Machine-learning estimates:

We ran ML-PBEsol on cubic Ti3MnRu2C (Fd-3m, cubic) and found that its bulk resistivity at room temperature is 116 micro-ohm cm.
When the (02-21) surface of Sm4Y2SbSe6 (R-3) is calculated with ML-r²SCAN, the vacuum work function is 2.97 eV.
We ran ML-r²SCAN on B in Ir at 550 K and found that its ΔG_seg at grain boundaries is -1.68 eV.
We ran ML-r²SCAN on monoclinic Hf12Mg17Ga7Cu3 (Pc, monoclinic) and found that its Drude plasma frequency is 2.16 eV.